At the ML-r2SCAN meta-GGA level, TlAuF6 in R-3m shows an electron mass (in the ab plane) of 2.05 m_e.
According to ML-r2SCAN meta-GGA, H1 Mg1 P1 Sr1 in P4/nmm, #129 has an electron mass (in the ab plane) of 0.36 m_e.
At the ML-r2SCAN meta-GGA level, Al2 As2 Na2 O1 in I4/mmm, #139 shows an electron mass (in the ab plane) of 0.227 m_e.
At the ML-r²SCAN+rVV10 level, Cl6 Li2 Re1 in R3̄, #148 shows an electron mass (in the ab plane) of 5.2 m_e.